According to ML-r²SCAN shifted to the HSE06 gap, K4Cr3UO14 in P-1 has a Abbe number of 20.6.
At the ML-r²SCAN shifted to the HSE06 gap level, BaZr2WO7 in P-31c shows a Abbe number of 15.8.
According to ML-r²SCAN shifted to the HSE06 gap, Sr(AsF6)F in P-1 has a Abbe number of 92.
According to ML-r²SCAN+rVV10 shifted to the HSE06 gap, K3RbTl6InCl11 in P-1 has a Abbe number of 16.7.
According to ML-r²SCAN+rVV10 shifted to the HSE06 gap, InI2Br in C2/m has a Abbe number of 12.3.
According to ML-r²SCAN+rVV10 shifted to the HSE06 gap, Cs2Li2TeO in P4mm has a Abbe number of 13.8.
According to ML-r²SCAN shifted to the HSE06 gap, RbScF4 in Cmcm has a Abbe number of 87.
According to ML-r²SCAN+rVV10 shifted to the HSE06 gap, Li3NdSe3 in R-3 has a Abbe number of 12.2.
According to ML-r²SCAN shifted to the HSE06 gap, Ta3AsP6O24 in R3 has a Abbe number of 24.8.
At the ML-r²SCAN shifted to the HSE06 gap+SOC level, RaIF in P63/m shows a Abbe number of 32.6.
According to ML-r²SCAN shifted to the HSE06 gap, BaEu2F8 in C2/m has a Abbe number of 90.
At the ML-r²SCAN shifted to the HSE06 gap level, Y2O2(CO3) in Cmcm shows a Abbe number of 54.2.
According to ML-r²SCAN shifted to the HSE06 gap, Sr3GdO3Cl3 in Pnma has a Abbe number of 47.3.
At the ML-r²SCAN shifted to the HSE06 gap level, KRb7Sr4Ce4O16 in R-3 shows a Abbe number of 28.1.
According to ML-r²SCAN+rVV10 shifted to the HSE06 gap, C7H6BrNO4S in P-1 has a Abbe number of 16.2.
At the ML-r²SCAN shifted to the HSE06 gap+SOC level, TlGdSnBr6 in P-31c shows a Abbe number of 18.1.
According to ML-r²SCAN+U shifted to the HSE06 gap, CoSc2YO6 in R3 has a Abbe number of 26.4.
According to ML-r²SCAN shifted to the HSE06 gap, Y2GeO5 in Pnma has a Abbe number of 50.5.
At the ML-r²SCAN+rVV10 shifted to the HSE06 gap level, CsTbBaSe3 in Cmcm shows a Abbe number of 11.5.
At the ML-r²SCAN shifted to the HSE06 gap level, CaNi2(SeO3)2Br2 in Cmcm shows a Abbe number of 28.0.
At the ML-r²SCAN shifted to the HSE06 gap level, RbCa3CdAtF10 in R-3m shows a Abbe number of 40.8.
At the ML-r²SCAN+rVV10 shifted to the HSE06 gap level, UH8N14O6 in C2/m shows a Abbe number of 28.4.
According to ML-r²SCAN shifted to the HSE06 gap, Gd7ScMo6O30 in R-3 has a Abbe number of 23.7.
At the ML-r²SCAN+rVV10 shifted to the HSE06 gap level, Sr2(NO3)(OH)3 in P1 shows a Abbe number of 41.8.